{"compound": "NbI3F2Cl6", "space_group": "P-1", "method": "ML-r2SCAN+rVV10", "hydrostatic bulk modulus [GPa]": 10}
{"compound": "orthorhombic Ca-Sc-In compound CaScIn4", "space_group": "#51", "method": "ML-r2SCAN", "hydrostatic bulk modulus [GPa]": 52}
{"compound": "hexagonal Ta-Fe-Ga compound Ta2Fe3Ga", "space_group": "#194", "method": "ML-r2SCAN", "hydrostatic bulk modulus [GPa]": 190}
{"compound": "monoclinic Sb4MnSi2S7", "space_group": "#5", "method": "ML-r2SCAN", "hydrostatic bulk modulus [GPa]": 22}